Surrogate-model predictions

Within ML-estimated hybrid DFT (HSE06), a pair made of C-site Mg and a vanadium interstitial defect in 4H-CSi (P63mc, hexagonal) is found to have a binding energy ((Mg(C)-vanadium(i))^{0} formed from Mg(C)^{1-} + vanadium(i)^{1+}, isolated defects minus complex) of 2.8 eV.
A pair made of Al-site Fe and a Be interstitial defect in α-Al2O3 was studied in ML-estimated hybrid DFT (HSE06), where its binding energy ((Fe(Al)-Be(i))^{1+} formed from Fe(Al)^{1-} + Be(i)^{2+}, isolated defects minus complex) equals 1.73 eV.